Rough figures, taken from calculations and perturbed at random.

Turning to the junction between Ge and In0.375Ga0.625P on a (110) Ge substrate, the approximate HSE06 + spin-orbit coupling hole barrier from the first layer into the second amounts to 1.17 eV.
In the case of the junction between Ge0.96875Sn0.03125 and Si0.59375Ge0.40625 on a (001) Si0.1875Ge0.8125 substrate, the hole barrier from the first layer into the second from approximate HSE06 + spin-orbit coupling is about 0.72 eV.
The approximate HSE06 + spin-orbit coupling result for the hole barrier from the first layer into the second of the junction between In0.3125Ga0.6875As0.4375Sb0.5625 and GaAs0.1875Sb0.8125 on a (001) InAs substrate is 0.17 eV.
For the hole barrier from the first layer into the second of Al0.125Ga0.875As/In0.5Al0.5P on GaAs(110), approximate HSE06 + spin-orbit coupling yields 0.9 eV.
Approximate HSE06 + spin-orbit coupling | the junction between In0.8125Ga0.1875As and InAs0.625Sb0.375 on a (001) InAs substrate (remark: a layer has next to no gap) | hole barrier from the first layer into the second | about -0.33 eV
